Neural-network predictions for possibly hypothetical materials.

* orthorhombic copper zinc germanium sulfide (Cu2ZnGeS4) (space group No. 31), N_S: ML-DFT-HSE06 (remark: further charges may be stable) transition level above valence band (0/-1) 0.52 eV
* Si$_{0.90625}$Ge$_{0.03125}$Sn$_{0.0625}$/Hg$_{0.0625}$Zn$_{0.9375}$S$_{0.0625}$Se$_{0.9375}$ on a (001) Ge substrate: ML-HSE06 + SOC (remark: this method failed a lab check) hole barrier from the first layer into the second 0.84 eV
* monoclinic CaMgSi (calcium magnesium silicide) (space group P2$_1$/m): ML-DFT-r2SCAN mean linear thermal expansion at 300 K 14.4 ppm/K
* ε-trinickel nitride, (11$\bar{2}$1) slab: ML-RPBE adsorption energy of O by RPBE 0.05 eV
* Si (111) with a MoN overlayer, with interfacial F: ML-r2SCAN with HSE06 band edges (remark: this method failed a lab check) electron barrier 0.45 eV
* tetragonal Gd$_2$O$_2$Te (gadolinium oxytelluride) (space group I4/mmm): ML-DFT-r2SCAN electron effective mass 3.3 electron masses
* SrPb2ZnCl8 (space group P2/m): ML-r2SCAN+U+rVV10 predicted band gap 3.82 eV
* monoclinic ZnTlGeAs$_3$ (space group Cm): ML-r2SCAN+rVV10 shear modulus 33.0 GPa
* TiSi (110)/TiO$_2$ (100) [P4$_2$/mnm] Schottky contact: ML-r2SCAN+rVV10 with HSE06 band edges (remark: this method failed a lab check) electron barrier 0.48 eV
* cubic CoY$_2$ (space group Fm$\bar{3}$m), Y hopping between interstitial positions, path: the easiest: ML-r2SCAN on a learned potential's paths migration barrier 0.43 eV
* orthorhombic Ba$_2$MgSb$_2$ (space group Ibam), Sb hopping between interstitial positions, path: the easiest: ML-r2SCAN+rVV10 on a learned potential's paths migration barrier 0.54 eV
* orthorhombic K$_2$Na$_4$Ag$_3$P$_3$S$_{12}$ (space group P2$_1$2$_1$2$_1$): ML-DFT-r2SCAN bulk modulus 24.6 GPa
* GaAs$_{0.25}$Sb$_{0.75}$/In$_{0.125}$Al$_{0.625}$Ga$_{0.25}$Sb on a (001) GaAs substrate: ML-HSE06 + SOC (remark: this method failed a lab check) electron barrier from the first layer into the second -0.20 eV
* ZnS$_{0.9375}$Te$_{0.0625}$/Ge on a (001) Hg$_{0.1875}$Zn$_{0.8125}$S substrate: ML-HSE06 + SOC (remark: this method failed a lab check) hole barrier from the first layer into the second -1.89 eV
* orthorhombic CaMg$_{14}$Ga (space group Amm2): ML-DFT-r2SCAN formation energy 0.00 eV per atom
* hexagonal RuAl$_3$B$_8$ (space group P6/mmm): ML-DFT-r2SCAN predicted band gap 0.00 eV
* triclinic C$_{17}$H$_{13}$Zr$_3$O$_2$S (space group P$\bar{1}$): ML-r2SCAN+rVV10 hole mass 7.9 m_e
* GaSb/ZnS$_{0.125}$Te$_{0.875}$ on a (001) In$_{0.25}$Ga$_{0.75}$Sb substrate: ML-HSE06 + SOC (remark: this method failed a lab check) electron barrier from the first layer into the second 0.47 eV
* Fm-3m TmN(100) on F-43m ScNiSb(110): ML-r2SCAN+rVV10 with HSE06 band edges (remark: 4f levels left out) valence offset (film less substrate) -1.03 eV
* Be in Cu at 800 K: ML-DFT-r2SCAN free energy of segregation to grain boundaries -0.40 eV
* tetragonal Zn$_3$In$_2$N$_4$ (space group P4$_2$/nmc), (112) slab: ML-DFT-r2SCAN surface energy 1.19 J/m²
* zinc orthosilicate phase II, Fe incorporated on the Si sublattice: an ML model of the study of a defect (r2SCAN, against HSE06's band edges) (remark: further charges may be stable) defect's formation energy in mid-gap, under the growth that favours it 1.45 eV
* N$_{0.73}$Ni$_{0.19}$W$_{0.08}$ glass: ML-DFT-r2SCAN (remark: a learned potential made the glass; the modulus is about 15% above a fully relaxed glass's) Young's modulus 64 GPa
* tetragonal GdY$_3$VCo$_8$Hg$_5$ (space group P$\bar{4}$m2): ML-DFT-r2SCAN bulk modulus 91 GPa